Predictions of a model fitted to DFT for materials that may not exist (not simulated directly)

With ML-RPBE, we obtain for the monoclinic KTc2(10-1) surface (C2/c, no. 15) an adsorption energy of H by RPBE of -0.3 eV.

Calculations on the (021) surface of InHf3N4 (Cmmm) with ML-RPBE yield an adsorption energy of OH by RPBE of -1.1 eV.

Calculations on the tetragonal Sc3In2SnTe2(101) surface (P-42_1m, no. 113) with ML-r2SCAN yield an adsorption energy of H by r2SCAN of -0.4 eV.

With ML-r2SCAN, we obtain for the orthorhombic chromium tantalate(010) surface (Cmmm, no. 65) an adsorption energy of NH3 by r2SCAN of -1.4 eV.

Calculations on the orthorhombic Ba4AuTe3(111) surface (Pmmm, no. 47) with an ML model of the study of adsorption in HSE06+D4 (starting from r2SCAN's structures) yield an adsorption energy of H by HSE06+D4 of -0.4 eV.

Calculations on the tetragonal ScZrN2(110) surface (P4/mmm, no. 123) with ML-r2SCAN yield an adsorption energy of CO by r2SCAN of -0.8 eV.

With an ML model of the study of adsorption in HSE06+D4 (starting from r2SCAN's structures), we obtain for the tetragonal NdV12Ag6O14Se6(001) surface (P4mm, no. 99) an adsorption energy of CO by HSE06+D4 of -0.7 eV.

With ML-RPBE, we obtain for the (0001) surface of AgGe3Te6 (P-31m) an adsorption energy of H by RPBE of 0.5 eV.

With an ML model of the study of adsorption in HSE06 (starting from r2SCAN's structures), we obtain for the rhombohedral Ca2Fe2Ni15(0001) surface (R-3m, no. 166) an adsorption energy of H by HSE06 of -0.8 eV.

With an ML model of the study of adsorption in HSE06+D4 (starting from r2SCAN's structures), we obtain for the orthorhombic ZrPd2N3(101) surface (Immm, no. 71) an adsorption energy of OH by HSE06+D4 of -0.2 eV.

Calculations on the (110) surface of Y4SnSe2S (Imma) with ML-RPBE yield an adsorption energy of OH by RPBE of -1.5 eV.

With an ML model of the study of adsorption in HSE06 (starting from r2SCAN's structures), we obtain for the orthorhombic Ru2GeTe(001) surface (Pmc2_1, no. 26) an adsorption energy of O by HSE06 of 1.1 eV.

With ML-r2SCAN, we obtain for the monoclinic Zr3C2N(131) surface (C2/m, no. 12) an adsorption energy of O by r2SCAN of -0.4 eV.

Calculations on the monoclinic CuTi3O8(001) surface (P2_1/c, no. 14) with an ML model of the study of adsorption in HSE06+D4 (starting from r2SCAN's structures) yield an adsorption energy of OH by HSE06+D4 of 1.6 eV.

Calculations on the (100) surface of AlGa3N4 (P-43m) with an ML model of the study of adsorption in HSE06+D4 (starting from r2SCAN's structures) yield an adsorption energy of OH by HSE06+D4 of -0.5 eV.

With ML-RPBE, we obtain for the (110) surface of La6CuAg5 (Cmmm) an adsorption energy of H by RPBE of -0.5 eV.

Calculations on the (110) surface of TaCoSb (F-43m) with an ML model of the study of adsorption in HSE06 (starting from r2SCAN's structures) yield an adsorption energy of H by HSE06 of -0.9 eV.

Calculations on the tetragonal Rb3Na3Ce2Zr4S12(100) surface (P4/m, no. 83) with ML-RPBE yield an adsorption energy of N by RPBE of 0.2 eV.

With ML-BEEF-vdW, on RPBE's structures, we obtain for the monoclinic TaZr2C2(10-1) surface (C2/c, no. 15) an adsorption energy of CH3 by BEEF-vdW of -0.2 eV.

Calculations on the monoclinic MoCrIrFe(001) surface (P2/m, no. 10) with an ML model of the study of adsorption in HSE06 (starting from r2SCAN's structures) yield an adsorption energy of OH by HSE06 of -0.7 eV.

With an ML model of the study of adsorption in HSE06+D4 (starting from r2SCAN's structures), we obtain for the tetragonal LaNiAs(100) surface (I4_1md, no. 109) an adsorption energy of H by HSE06+D4 of -1.0 eV.

With ML-RPBE, we obtain for the (001) surface of Ir2Ce5N4 (I4/mmm) an adsorption energy of H by RPBE of -0.2 eV.

Calculations on the (001) surface of Ba9La8Hf4Pd4Pt8 (Pmma) with ML-r2SCAN yield an adsorption energy of S by r2SCAN of -2.9 eV.

With an ML model of the study of adsorption in HSE06 (starting from r2SCAN's structures), we obtain for the (103) surface of Sr6In7Cu14Ge15 (I4/mmm) an adsorption energy of H by HSE06 of -0.3 eV.

With an ML model of the study of adsorption in HSE06 (starting from r2SCAN's structures), we obtain for the orthorhombic Fe5CoW6(132) surface (Cmmm, no. 65) an adsorption energy of S by HSE06 of -3.0 eV.

With an ML model of the study of adsorption in HSE06 (starting from r2SCAN+rVV10's structures), we obtain for the (11-20) surface of Mg4ZnTe5 (R3m) an adsorption energy of S by HSE06 of 0.2 eV.

Calculations on the rhombohedral Fe5B6(11-26) surface (R3, no. 146) with ML-r2SCAN yield an adsorption energy of O by r2SCAN of -0.9 eV.

With an ML model of the study of adsorption in HSE06 (starting from r2SCAN's structures), we obtain for the monoclinic Bi2CoAuSe2(102) surface (P2_1, no. 4) an adsorption energy of OH by HSE06 of 0.4 eV.

With ML-r2SCAN, we obtain for the orthorhombic Pd5Be4P(110) surface (Cmmm, no. 65) an adsorption energy of H by r2SCAN of -0.4 eV.

Calculations on the hexagonal BaMn2(10-11) surface (P6_3/mmc, no. 194) with ML-r2SCAN yield an adsorption energy of N by r2SCAN of -1.4 eV.

With ML-RPBE, we obtain for the tetragonal Pr24Mg7Al(110) surface (P4/mmm, no. 123) an adsorption energy of COOH by RPBE of -2.2 eV.

With ML-r2SCAN, we obtain for the orthorhombic YRuSi(231) surface (Ima2, no. 46) an adsorption energy of F by r2SCAN of -2.7 eV.